| Crystal | Symmetry | Functional | Remark | Result |
|---|---|---|---|---|
| Si0.53125Ge0.46875/Sn on GaAs(001) | - | ML-HSE06+SOC | this method failed a lab check | electron barrier from Si0.53125Ge0.46875 into Sn 0.22 eV |
| ZrNi2Si2 contact on diamond(001) | - | ML-r2SCAN with HSE06 band edges | this method failed a lab check | n-type Schottky barrier height 4.29 eV |
| As4 Ni3 Ti3 | I-43d, No. 220 | ML-r2SCAN | - | average electron effective mass 0.89 m_e |
| Mn2TeSe3 | P-3m1 | ML-PBEsol | - | room-temperature resistivity 71 uOhm cm |
| Cs8 K4 Mg3 O36 U9 | Cm, No. 8 | ML-rev-vdW-DF2 | - | E_f -2.81 eV per atom |
| bromine in hexagonal close-packed cobalt at 800 K | - | ML-r2SCAN | - | grain boundary segregation free energy -1.09 eV |
| R-3c Ga2O3(0001) on P42/nmc ZrO2(100) | - | ML-r2SCAN+rVV10 with HSE06 band edges | - | hole barrier from Ga2O3 into ZrO2 -0.01 eV |
| ML WSSe (S side down) in contact with Zr(0001) | - | ML-r2SCAN+rVV10 with HSE06 band edges | this method failed a lab check | n-type Schottky barrier height 0.70 eV |